{"formula": "orthorhombic WFe3Si8", "sg": "Immm, No. 71", "xc": "ML-DFT (r2SCAN)", "bulk modulus B_0 [GPa]": 205}